Rough figures, taken from calculations and perturbed at random

Task: estimate the approximate HSE06 result for a Ta–Y defect pair (Ta_{Hf}–Y_{Hf}) in polar orthorhombic hafnium oxide [Pca21, No. 29] (remark: some electrons of Ta_Hf–Y_Hf(-6) may be the host's own; Ta_Hf–Y_Hf(-6) may not be converged; some electrons of Ta_Hf(-5) may be the host's own; Ta_Hf(-5) may not be converged).
Answer: association energy (> 0 is attractive) for Ta_{Hf}^5- + Y_{Hf}^- -> (Ta_{Hf}–Y_{Hf})^6- -0.22 eV

Q: What does approximate HSE06 give for a Mg–Li defect pair (Mg_{Ga}–Li_{i}) in zinc-blende gallium arsenide?
A: The association energy (> 0 is attractive) for neutral pair from neutral constituents is 1.88 eV.

Q: What does approximate HSE06 give for an Al–Sc defect pair (Al_{Ti}–Sc_{Ti}) in tetragonal strontium titanate (remark: sensitive to the host's soft mode; the perfect host can distort, which the reference lacks)?
A: The association energy (> 0 is attractive) for Al_{Ti}^- + Sc_{Ti}^- -> (Al_{Ti}–Sc_{Ti})^2- is 0 eV.

Q: What does approximate HSE06 give for a gallium–oxygen divacancy (V_{Ga}–V_{O}) in IGZO [P2/m, No. 10] (modeled as an ordered alloy) (remark: the host may rearrange around v_Ga–v_O(+2); a lower state of v_Ga–v_O(+2) may be missing)?
A: The E(0/2+) - E_VBM is 0.92 eV.

Q: What does approximate r²SCAN give for interstitial P (P_{i}) diffusion in zinc selenide [F-43m, No. 216] (zinc-blende, 1+ charge state)?
A: The migration barrier in all three dimensions is 1.14 eV.

Task: estimate the approximate HSE06 result for a Pt–S defect pair (Pt_{Si}–S_{Si}) in diamond cubic silicon.
Answer: association energy (> 0 is attractive) for EF at the CBM 1.6 eV

Q: What does approximate HSE06 give for a C–In defect pair (C_{O}–In_{Ga}) in monoclinic gallium oxide (remark: the host may rearrange around C_O–In_Ga(+2))?
A: The E(2+/3+) - E_VBM is 1.86 eV.

Q: What does approximate HSE06 give for B on C's site next to interstitial H in C [Fd-3m]?
A: The association energy (> 0 is attractive) for EF at the VBM is 2.71 eV.

Task: estimate the approximate HSE06 result for a N–Zn defect pair (N_{O}–Zn_{Al}) in sapphire (alumina).
Answer: E(2-/-) - E_VBM 3.51 eV

Q: What does approximate HSE06 give for interstitial Sb (Sb_{i}) diffusion in germanium dioxide [P42/mnm, No. 136] (rutile, 3+ charge state)?
A: The migration barrier in all three dimensions is 2.89 eV.

Q: What does approximate HSE06 give for a Ge–vacancy defect pair (Ge_{Zr}–V_{O}) in m-zirconia?
A: The E(-/0) - E_VBM is 4.11 eV.

Q: What does approximate HSE06 give for a Mn–vacancy defect pair (Mn_{Ga}–V_{Ga}) in wurtzite gallium nitride?
A: The E(3-/2-) - E_VBM is 1.98 eV.

Task: estimate the approximate HSE06 result for an Ag–vacancy defect pair (Ag_{Zn}–V_{S}) in zinc-blende ZnS.
Answer: association energy (> 0 is attractive) for neutral pair from neutral constituents 2.29 eV

Q: What does approximate HSE06 give for a Li–Li defect pair (Li_{Mg}–Li_{Mg}) in magnesium oxide [Fm-3m, No. 225]?
A: The association energy (> 0 is attractive) for Li_{Mg}^- + Li_{Mg}^- -> (Li_{Mg}–Li_{Mg})^2- is -0.9 eV.

Task: estimate the approximate HSE06 result for an Al–B defect pair (Al_{Si}–B_{Si}) in hafnium silicate [I41/amd, No. 141] (remark: Al_Si–B_Si can rearrange into a lower defect).
Answer: association energy (> 0 is attractive) for neutral pair from neutral constituents 0.71 eV

Q: What does approximate HSE06 give for Bi on Ge's site next to interstitial F in diamond-cubic Ge [Fd-3m]?
A: The association energy (> 0 is attractive) for neutral pair from neutral constituents is 1.12 eV.